Estimates, from a fitted model

Columns: ML-estimated refractive index; ML-estimated thermal conductivity [W/(cm K)]
ReK5Cl9 | 1.61 0.0075
CaGe2B2O8 | 1.70 0.037
As2SrS6 | 2.39 0.015
In2Ti2BaO8 | 2.23 0.017
Nb3NO6 (Cm) | 2.47 0.025
Co0.6Sr0.4F2 | 1.46 0.022
K2Mo2Cu3O10 | 1.94 0.019
Pb2MgClF5 | 1.77 0.009